Estimated by a model fitted to DFT

SrHfO$_{3}$(001) [Pnma] covered by BaSrTi$_{2}$O$_{6}$(100) [I4mm] [perovskite (110)] by ML-r2SCAN+rVV10 => work of separation (WoS) 2.9 J/m²